Estimates, from a fitted model

For each compound: ML-estimated Vickers hardness H_V [GPa]; ML-estimated temperature of fusion [K]; ML-estimated ΔH_f [eV atom⁻¹]; ML-estimated bulk modulus [GPa]
BiS, 1.02 960 -0.30 40.1
Cr₅Al₃, 4.80 1600 -0.13 144
TbGa0.92Ge0.08, 4.15 1600 -0.75 72
Sc₂GaAg₂Bi, 3.86 1300 -0.48 82
ZrN12, 1.57 450 0.34 14.2
Ti₀.₄Mg₀.₆B₂, 20.2 2400 -0.58 177
Sc₂Y₄Si₅, 6.3 2100 -0.90 92
LaPd₁₂, 1.72 1700 -0.23 164